Estimates for ideal, clean interfaces

Crystal; Theory; Remark; Interfacial work of separation [J/m^2]
hexagonal palladium silicide (112̄1)/C15 HfMo₂(111); ML-estimated r2SCAN+rVV10; -; 4.56
Fd-3m SrPd2(110) on F-43m InSb(110); ML-estimated r2SCAN+rVV10; this method failed a lab check: work of separation; 1.67
Imma SiB3(010) on F-43m InAs(110); ML-estimated r2SCAN+rVV10; -; 1.71
cubic LaPt₂(100)/orthorhombic Ru₂Si(001); ML-estimated r2SCAN+rVV10; -; 3.11